Output of a DFT surrogate for materials that may not exist (not first-principles results):

We ran ML-r2SCAN on CuMnZrS4 (#74) and found that its intensity reflection coefficient at 550 nm is 32.9 %.